Predictions of a model fitted to DFT for known or invented materials:

[ML-r²SCAN+rVV10] Ba2ScCl7 in P21/c: conduction-band effective mass = 12.7 mₑ
[ML-r²SCAN] a-ZrO2 with a crystalline SnC overlayer, with 7 interfacial O atoms per nm² (remark: a learned potential made the glass; this method failed a lab check): effective work function (EWF) = 4.21 eV
[ML-r²SCAN] a-ZrO2 with a crystalline Tc3Mo overlayer, with 7 interfacial O atoms per nm² (remark: a learned potential made the glass; this method failed a lab check): effective work function (EWF) = 4.74 eV
[ML-r²SCAN+rVV10] monoclinic Cs2Ce2ThS6 in C2/m: estimated band gap Eg = 0.31 eV
[ML-r²SCAN] LaZn on InAs(110): specific interfacial energy = -1.80 J m⁻²
[ML-r²SCAN] Fe3NiN in Pm-3m, neutral N vacancy, N-rich: ΔEf = 0.46 eV
[ML-r²SCAN] tetragonal ZnAl2GeN4 in I-42m: low-frequency dielectric constant = 8.9
[ML-RPBE] rhombohedral CeEu3O6 in R-3, (01-12) surface plane: RPBE ΔE_ads(*O) = 1.36 eV
[ML-r²SCAN+rVV10 with HSE06 band edges] tetragonal ordered Mg0.5Cd0.5GeAs2 in I-4, carbon at the arsenic position (remark: further charges may be stable): (0/-) thermodynamic transition level above the valence band edge = 0.00 eV
[ML-r²SCAN] a-Al2O3 with a BaTa overlayer, with 2 interfacial O atoms per nm² (remark: a learned potential made the glass): unrelaxed interfacial separation energy per unit area = 2.27 J m⁻²
[ML-r²SCAN+U] monoclinic Sr2NbVO6 in C2/m: formation energy = -3.18 eV/atom
[ML-r²SCAN] tetragonal Ca2V2Ge2N in I4/mmm: shear modulus of elasticity = 59 GPa
[ML-r²SCAN+rVV10] Mg4Y5In3S16 in R-3m, (10-14) surface: E_vac − E_VBM = 5.69 eV
[ML-r²SCAN] amorphous Mg44La43As13 oxide (remark: a learned potential made the glass): ΔEf = -3.07 eV/atom
[ML-r²SCAN+rVV10 with HSE06 band edges] P-4m2 AlInP2(001) [zincblende (100)] with a Cmcm Al2TiO5(010) overlayer: valence-band offset (film minus the substrate) = -3.60 eV
[ML-HSE06] tetragonal LaGeSbO6 in P42nm: electronic contribution to the dielectric constant = 3.86